Machine-learning estimates, not calculations

- cubic RhSi(111)/hexagonal BN(0001): estimated r2SCAN+rVV10 (remark: this method failed a lab check: work of separation) work of separation (WoS) 0.6 J m⁻²
- Fm-3m TiN(100) on F-43m AgI(100): estimated r2SCAN+rVV10 (remark: this method failed a lab check: work of separation) work of separation (WoS) 0.5 J m⁻²
- cubic PbSe(100)/rhombohedral KLaTe2(10-14): estimated r2SCAN+rVV10 work of separation (WoS) 0.5 J m⁻²
- tetragonal Pt2Si(101)/orthorhombic GeSe(100): estimated r2SCAN+rVV10 (remark: this method failed a lab check: work of separation) work of separation (WoS) 1.2 J m⁻²
- tetragonal ZnIn2Se4(100)/orthorhombic BaTiO3(100): estimated r2SCAN+rVV10 work of separation (WoS) 0.3 J m⁻²
- orthorhombic Sr2Si(001)/tetragonal PbTiO3(100): estimated r2SCAN+rVV10 work of separation (WoS) 1.7 J m⁻²
- 4H SiC(10-10)/tetragonal MnF2(101): estimated r2SCAN+rVV10 work of separation (WoS) 2 J m⁻²
- hexagonal NbB2(0001)/cubic Co2FeAl(111): estimated r2SCAN+rVV10 work of separation (WoS) 5.3 J m⁻²
- rhombohedral Bi(0001)/cubic AlAs(111)B: estimated r2SCAN+rVV10 (remark: this method failed a lab check: work of separation) work of separation (WoS) 0.6 J m⁻²
- hexagonal SrPd5(0001)/tetragonal Mo5Si3(101): estimated r2SCAN+rVV10 work of separation (WoS) 4.2 J m⁻²
- tetragonal CuAlS2(110)/rhombohedral NaInS2(10-14): estimated r2SCAN+rVV10 work of separation (WoS) 0.7 J m⁻²
- Pbcn Rh2S3(010) on F-43m CdSe(110): estimated r2SCAN+rVV10 work of separation (WoS) 0.9 J m⁻²
- Pm-3m HoRh(100) on I41/amd Mo2N(001): estimated r2SCAN+rVV10 work of separation (WoS) 3.6 J m⁻²
- cubic SrTiO3(110)/cubic Li3Sb(110): estimated r2SCAN+rVV10 work of separation (WoS) 1.3 J m⁻²
- cubic TiIr3(110)/orthorhombic La2TiO5(100): estimated r2SCAN+rVV10 (remark: this method failed a lab check: work of separation) work of separation (WoS) 2.4 J m⁻²
- rhombohedral RbDyS2(0001)/cubic HfO2(111): estimated r2SCAN+rVV10 work of separation (WoS) 0.2 J m⁻²